ML-r2SCAN+U predicts that CeCd2F8 (Fdd2) has an electron effective mass of 48 electron masses. ML-r2SCAN predicts that Ge2CrO4(RuO3)2 (C2/c) has an electron effective mass of 1.9 electron masses. ML-r2SCAN+U+rVV10 gives Na2VI2Cl2 (Cmmm) an electron effective mass of 4 electron masses. ML-r2SCAN predicts that C3H6KNO5 (P2_1/c) has an electron effective mass of 6 electron masses. ML-r2SCAN gives ZrSe3 (P2_1/m) an electron effective mass of 0.4 electron masses. ML-r2SCAN gives CsB3Se5 (P2_1/c) an electron effective mass of 1.4 electron masses. ML-r2SCAN predicts that Zn2Co4GeO10 (Pbam) has an electron effective mass of 1.4 electron masses. ML-r2SCAN+U predicts that FeSc3O6 (C2) has an electron effective mass of 23 electron masses. ML-r2SCAN+rVV10 gives LaIn3S6 (Pc) an electron effective mass of 0.3 electron masses. ML-r2SCAN+rVV10 gives ZnReO3 (R3c) an electron effective mass of 1.2 electron masses. ML-r2SCAN predicts that KNbAs2S7 (C2) has an electron effective mass of 2.1 electron masses. ML-r2SCAN, without spin-orbit coupling, over all directions predicts that NH4LiZnCl4 (Pna2_1) has an electron effective mass of 0.5 electron masses. ML-r2SCAN+U gives V5N9 (P1) an electron effective mass of 1.8 electron masses. ML-HSE06 with spin-orbit coupling where it matters, over all directions predicts that Mn4Zn2Ga3Au3Se12 (P1) has an electron effective mass of 0.23 electron masses. ML-r2SCAN+U gives Co(SO4)2 (P1) an electron effective mass of 15 electron masses. ML-r2SCAN gives SrCd3Se9 (P21) an electron effective mass of 0.7 electron masses. ML-r2SCAN+U predicts that Li5VBr8 (Cmmm) has an electron effective mass of 14 electron masses. ML-r2SCAN predicts that Sr2VN3 (C2/c) has an electron effective mass of 1.1 electron masses. ML-r2SCAN gives PtNp2S6 (P21/c) an electron effective mass of 6 electron masses. ML-r2SCAN+rVV10 gives Sn7H9ClN4O4S (P-1) an electron effective mass of 0.8 electron masses. ML-r2SCAN+rVV10 predicts that Lu(O2)F2 (C2/m) has an electron effective mass of 8 electron masses. ML-r2SCAN+rVV10 predicts that BiCuTiO4 (Pmc2_1) has an electron effective mass of 1.1 electron masses. ML-r2SCAN gives La2Si3O9 (C2/m) an electron effective mass of 7 electron masses. ML-r2SCAN gives LiPr2IrO6 (P21/c) an electron effective mass of 8 electron masses. ML-r2SCAN gives K9Sr4Hg6PdF33 (P-3m1) an electron effective mass of 1.5 electron masses. ML-r2SCAN predicts that HfTi2SeO8 (Pm) has an electron effective mass of 3 electron masses. ML-r2SCAN+rVV10 predicts that UBi2O6 (C2/m) has an electron effective mass of 21 electron masses. ML-r2SCAN+rVV10 predicts that C5H6Cl2N2 (Cmce) has an electron effective mass of 4 electron masses. ML-r2SCAN gives Na3NbO4 (Cm) an electron effective mass of 0.7 electron masses. ML-r2SCAN gives Zr3TiSn4O16 (Pmn21) an electron effective mass of 1.0 electron masses. ML-r2SCAN+U predicts that Ba3Al2SbO9 (Ama2) has an electron effective mass of 5 electron masses. ML-r2SCAN gives RbCaO2 (Pmmm) an electron effective mass of 1.0 electron masses.